Estimates from a network trained on simulations for real and hypothetical materials (not simulated directly)

[ML-r²SCAN] La4ZnSi3 (Pmm2): elastic modulus c33 = 115 GPa
[ML-r²SCAN] Mn4Zn2CN (P-3m1): elastic modulus c33 = 237 GPa
[ML-r²SCAN] Zr6Al15Si3Ni13 (Pmn21): elastic modulus c33 = 261 GPa
[ML-r²SCAN] C2IrPd (P4/mmm): elastic modulus c33 = 520 GPa
[ML-r²SCAN] Zr2WSi2 (P4/mbm): elastic modulus c33 = 276 GPa
[ML-r²SCAN] Mg2ZrIn3 (Cmmm): elastic modulus c33 = 119 GPa
[ML-r2SCAN+rVV10] GeP2S6 (C2): elastic modulus c33 = 32 GPa
[ML-r2SCAN+rVV10] MgBeTe2 (I-42d): elastic modulus c33 = 66 GPa